Estimates, from a fitted model

Columns: ML-estimated polycrystalline bulk modulus [GPa]; ML-estimated volume per atom [Å³]
SbIO$_{4}$ = 48.1, 15.42
YSiRh$_{2}$C = 177, 14.57
NH$_{4}$As$_{4}$O$_{6}$F = 25.5, 12.31
H$_{3}$Re = 99, 7.37
Ag5Zr2F13 = 55, 13.89
TiCoInAl = 122, 15.60
RbBr3 = 8.1, 35.4
CeInO3 = 155, 14.05
Pt4SiN4 = 247, 12.27
BeZr$_{2}$NaF$_{11}$ = 40.3, 13.94
hexagonal Fe$_{7}$B$_{3}$ (P6$_{3}$mc, #186) = 215, 9.49
MgBr$_{2}$O$_{6}$ = 21.3, 14.64
In$_{4}$Bi$_{2}$O$_{9}$ = 117, 13.84
Ga$_{6}$P = 59, 20.3
SnFeTa = 147, 18.00
CrSO$_{6}$ = 18.3, 14.00